Estimates for ideal, clean interfaces

{"formula": "trigonal Ti₂O(0001)/monoclinic CuAl(001) stack", "xc": "estimated r2SCAN+rVV10", "work of separation [J/m²]": 3.72}